Machine-learning estimates, not calculations

We ran ML-estimated r2SCAN+rVV10 on a hexagonal Pm (0001)/cubic NbC (100) stack and found that its ideal work of separation is 2.6 J m-2.
When a tetragonal Nb$_5$Si$_3$ (100)/cubic ZrB$_{12}$ (100) stack is calculated with ML-estimated r2SCAN+rVV10, the ideal work of separation is 4.8 J m-2.
We ran ML-estimated r2SCAN+rVV10 on P63/mmc PtSn(10-10) on Pm-3m NiAl(110) and found that its ideal work of separation is 2.3 J m-2.
When P42/mnm IrO2(100) on Im-3m Mo(111) is calculated with ML-estimated r2SCAN+rVV10, the ideal work of separation is 4.2 J m-2.
When P4/mmm FePt(001) on Pbcn FeAl3Si2(100) is calculated with ML-estimated r2SCAN+rVV10, the ideal work of separation is 4.3 J m-2.
We ran ML-estimated r2SCAN+rVV10 on Fm-3m ZrB12(110) on Fm-3m K2S(110) (remark: this method failed a lab check: work of separation) and found that its ideal work of separation is 1.6 J m-2.
When a cubic ScAl$_3$ (100)/tetragonal Bi$_2$O$_2$Se (103) stack is calculated with ML-estimated r2SCAN+rVV10 (remark: this method failed a lab check: work of separation), the ideal work of separation is 2 J m-2.
When a tetragonal Ta$_2$Si (101)/monoclinic CuAl (001) stack is calculated with ML-estimated r2SCAN+rVV10, the ideal work of separation is 3.5 J m-2.
We ran ML-estimated r2SCAN+rVV10 on Pm-3n Mo3Ge(111) on Fd-3m Si(111) (remark: this method failed a lab check: work of separation) and found that its ideal work of separation is 4.2 J m-2.
When a cubic Ge (110)/cubic Na$_2$Te (110) stack is calculated with ML-estimated r2SCAN+rVV10, the ideal work of separation is 0.7 J m-2.
When P63/mmc NiSb(10-10) on R-3m RbDyO2(10-14) is calculated with ML-estimated r2SCAN+rVV10 (remark: this method failed a lab check: work of separation), the ideal work of separation is 0.6 J m-2.
We ran ML-estimated r2SCAN+rVV10 on a cubic Fe (110)/cubic Ba$_3$SnO (110) stack and found that its ideal work of separation is 1.1 J m-2.